Machine-learning estimates, not calculations

Within estimated r2SCAN+rVV10, hexagonal LiPd(0001) deposited on trigonal Cs2PtC2(10-10) (remark: this method failed a lab check: work of separation) is found to have a work of separation of 0.68 J/m².

rhombohedral ZnPdF6(01-12) deposited on trirutile-type magnesium bismuthate (101) was studied in estimated r2SCAN+rVV10, where its work of separation equals 0.79 J/m².

Pnma CaZrO3(010) on Amm2 BaTiO3(010) was studied in estimated r2SCAN+rVV10, where its work of separation equals 1.38 J/m².

Within estimated r2SCAN+rVV10, monoclinic Cu2SiS3(010) deposited on cubic antiperovskite potassium auride oxide (110) is found to have a work of separation of 0.8 J/m².

Im-3m Ta(111) on P63/mmc NbSe2(0001) was studied in estimated r2SCAN+rVV10, where its work of separation equals 2.55 J/m².

Within estimated r2SCAN+rVV10, CuAu-I-type platinum manganese (110) deposited on monoclinic Co2Al9(101) is found to have a work of separation of 3.48 J/m².

Within estimated r2SCAN+rVV10, cubic Mg3NF3(100) deposited on tetragonal barium titanate (100) is found to have a work of separation of 2.9 J/m².

Within estimated r2SCAN+rVV10, C2/m Ti8Se3(20-1) on Pnma Cr3C(010) is found to have a work of separation of 5.26 J/m².

Within estimated r2SCAN+rVV10, hexagonal AuSn(10-11) deposited on monoclinic bismuth diselenide (10-1) (remark: this method failed a lab check: work of separation) is found to have a work of separation of 1 J/m².

Within estimated r2SCAN+rVV10, the Ta-terminated tantalum diboride (0001)/cerium(001) interface (remark: this method has passed no lab check, and failed one on pairs that react) is found to have a work of separation of 3.52 J/m².

cubic LaZn(110) deposited on tetragonal PdHg(101) was studied in estimated r2SCAN+rVV10, where its work of separation equals 2.19 J/m².

rhombohedral Bi3Se4(0001) deposited on monoclinic Ba2Bi2O5(10-1) was studied in estimated r2SCAN+rVV10 (remark: this method failed a lab check: work of separation), where its work of separation equals 0.27 J/m².